Estimates from a network trained on simulations (not calculations).

crystal, symmetry, system, functional, remark, result
MgMn2Ga2, P4/mbm, (100) surface, ML-r2SCAN meta-GGA, -, adsorption energy of OH by r2SCAN -1.55 eV
SrCa3LuMg2Sb5, No. 5, "native Sr interstitial, at the allowed chemical potentials that minimize its formation energy", ML-r²SCAN+rVV10 with HSE06 band edges, further charges may be stable, formation energy with Fermi level in mid gap 2.34 eV
P63/mmc V2AlC(0001) on Pnma SrRuO3(010), -, -, ML-r²SCAN+rVV10, this method failed a lab check, work of separation 5.51 J/m²
"non-crystalline B–Mg–O (33 at.% B, 8.8 at.% Mg and 58.2 at.% O)", -, -, ML-r²SCAN+rVV10, a learned potential made the glass, density 2.18 g/cm³
monolayer palladium disulfide supported on vanadium disulfide, -, -, ML-r²SCAN+rVV10 with HSE06 band edges, this method failed a lab check, electron barrier 1.44 eV
Y2TiCu3Ga4, P-4m2, -, ML-r2SCAN meta-GGA, -, estimated band gap 0.00 eV
C14H9NOS, No. 4, -, ML-r2SCAN meta-GGA, -, electronic permittivity 3.32
Zn2WO4, No. 15, H-on-O substitution, ML-HSE06 hybrid DFT, further charges may be stable, transition level above valence band (0/-1) 0.88 eV
hafnium oxide with a SbSi overlayer, -, -, ML-r2SCAN meta-GGA, a learned potential made the glass, unrelaxed work of separation 0.85 J/m²
Y5PtTe4, I4/mmm, -, ML-PBEsol+SOC, -, resistivity at 300 K 66 μΩ cm
monolayer molybdenum disulfide channel with a Be2Nd2O5 dielectric, -, -, ML-r²SCAN with hybrid band edges, a learned potential made the glass; this method failed a lab check; 4f levels left out, electron barrier 3.66 eV
In0.75Ga0.25As0.5Sb0.5/Al0.875Ga0.125Sb on GaAs(001), -, -, ML-HSE06+SOC, this method failed a lab check, electron barrier from the first layer into the second 0.33 eV